Values estimated by a neural network:

Calculations on C2H9N4NaO3Cr (C2/m) with ML-r²SCAN and r²SCAN+rVV10 yield a sub-bandgap reflectance of 0.0588.